| Formula | Method | Interfacial energy γ [J m⁻²] |
|---|---|---|
| PdZn/GaSb(110) | ML-DFT (r2SCAN) | 0.7 |